Machine-learning estimates, not calculations

[ML-estimated r2SCAN+rVV10] orthorhombic ZrGe2(001) deposited on tetragonal Nb3Si2(100): work of separation W_sep = 3.09 J m⁻²
[ML-estimated r2SCAN+rVV10] tetragonal SrHCl(001) deposited on hexagonal CuScO2(11-20): work of separation W_sep = 0.45 J m⁻²
[ML-estimated r2SCAN+rVV10] tetragonal CuAu(001) deposited on cubic RbBr(100) (remark: this method failed a lab check: work of separation): work of separation W_sep = 0.48 J m⁻²
[ML-estimated r2SCAN+rVV10] Fm-3m La(100) on Pm-3m ScAl3(100): work of separation W_sep = 2.41 J m⁻²